Estimates, from a fitted model

# ML-estimated thermal conductivity [W/(cm K)]
tristrontium diantimonide 0.0131
CuCo₂S₃.₆₂Se₀.₃₈ 0.051
CsInSnTe4 0.0060
MgAgICl₂ 0.00484
Cd₀.₃Mg₀.₇Se 0.0283
SrMg2F6 0.0363
Ir₁.₉₄Cr₀.₀₆Sn₃Se₃ 0.060
S₅CoSb₃ 0.0153
Mo₀.₂₁Ta₀.₇₉S₂ 0.059
Mg₀.₇₈Zn₀.₂₂O 0.100
lithium orthothiostannate 0.0275
SbGeSe₃ 0.0103
Sr₅Tm₆Si₂O₁₈ 0.0184
LiPrSeO (P4/nmm) 0.0304
ZnBi₂Se₄ 0.0078
mercury gallium telluride 0.0126
Ce₀.₉Y₀.₁O₂ 0.082
Fe2Se3 0.0304
YZrAs 0.114
Ho1.96Ni0.04O3 0.071
CsYS₂ 0.0226
MoSe₀.₃₆Te₁.₆₄ 0.121
FeBiSI₂ 0.0067
MgSi₀.₉₆Ge₀.₀₄N₂Yb₀.₀₂O₀.₀₃ 0.167